Calculated results with some random noise added

HfZrO4 in Pc, substitutional Sc on the Hf sublattice next to a V_O vacancy, an ordered alloy by approximate HSE06 → stabilization energy of the pair in Sc_Hf(-1) + v_O(+2) → Sc_Hf–v_O(+1) 0.66 eV
C in Fd-3m, Al_C-Ge_C complex by approximate HSE06 → binding energy (positive if they attract) (between neutral defects) -0.87 eV